Fe1 V1 Y2 [R3̄m]; ML-r2SCAN; shear modulus 25.8 GPa
antifluorite diiridium phosphide; ML-r2SCAN; electrical resistivity at 300 K 3.93 micro-ohm cm
Al3 In8 K18 Pd8 [P4₂/nnm]; ML-r2SCAN; predicted VBM–CBM gap 0.00 eV
P₃₃Zr₆₇ glass (density 2.474 g/cm³); ML-r²SCAN+rVV10 (remark: a learned potential made the glass); Young modulus 138 GPa
amorphous Ge45Si41Al14 oxide; ML-r²SCAN+rVV10 (remark: a learned potential made the glass); density 2.96 g/cm^3
Cu₂As/SiGe (100); ML-r2SCAN; interfacial energy γ 0.43 J m⁻²
amorphous 62.1ZrO₂-22.1Nb₂O₅-15.9Lu₂O₃ (mol%); ML-r²SCAN+rVV10 (remark: a learned potential made the glass); Young modulus 113 GPa
Rh (001) deposited on LiNbO₃ (112̄0); ML-r²SCAN+rVV10 (remark: this method failed a lab check); interface separation energy 1.55 J m⁻²
Sn₀.₁₂₅Si₀.₈₇₅/Ge₀.₂₅Si₀.₇₅ heterojunction on Si₀.₇₅Ge₀.₂₅(110); ML-HSE06+SOC (remark: this method failed a lab check); conduction band offset ΔEc (positive if lower in Si₀.₈₇₅Sn₀.₁₂₅) 0.19 eV
As10 Ge5 Sr6 Zn1 [P2₁]; ML-r²SCAN+rVV10; Tr(κL)/3 of the isotopically pure material at 300 K (BTE, r2SCAN functional) 1.48 W/mK
4H-SiC/a-Nd₀.₇Ta₀.₃O₁.₈ interface; ML-r²SCAN with hybrid band edges (remark: a learned potential made the glass; this method failed a lab check; 4f levels left out); electron injection barrier 0.24 eV
Lu2In3P5 [P-1]; ML-r²SCAN+rVV10; CBM effective mass 0.42 mₑ
As26 Ra5 Rb2 [P1], (010) face, from the bulk band edges; ML-HSE06; E_vac − E_VBM 4.27 eV
Hg2 Pb2 Ra1 Th1 [P6̄m2]; ML-r2SCAN; predicted VBM–CBM gap 0.00 eV
Al1 Cu3 Ge1 S5 [Cc]; ML-r²SCANh; ion-clamped dielectric constant 7.29
Au1 Ga2 Sc5 [I4/mcm]; ML-r2SCAN; ωp 1.74 eV
largely disordered Pd₃Ca/a-Al₂O₃ interface; ML-r2SCAN (remark: a learned potential made the glass; this method failed a lab check); effective workfunction Φ_eff 4.18 eV
Al(HCO₂)₃ [R3̄c]; ML-r²SCAN+rVV10; predicted VBM–CBM gap 4.89 eV
Dy3 Ru3 Th1 [P3m1]; ML-r2SCAN (remark: without LO-TO splitting); highest phonon wavenumber at q = 0 (without LO–TO splitting) 186 cm^-1
Cu12 Ga6 Hf6 In11 Mg3 [P3m1]; ML-r2SCAN; incompressibility 99 GPa
Ba4 O3 [R3̄m]; ML-vdW-DF3-opt2; formation enthalpy -2.32 eV per atom
ordered Ba₀.₈₇₅Sr₀.₁₂₅Te₀.₈Se₀.₁₇₅S₀.₀₂₅ [Amm2]; ML-r²SCAN+rVV10; Tr(κL)/3 of the isotopically pure material at 300 K (BTE, r2SCAN functional) 2.32 W/mK
ordered W₀.₅Mo₀.₅O₂ [P6̄m2], H at an interstitial site; ML-HSE06 (remark: further charges may be stable); E(0/-) - E_VBM 1.63 eV
Bi1 Cu1 Ge1 Mn1 O6 [P2/m]; ML-r²SCAN+U; effective mass of a hole (m*h) 4.5 mₑ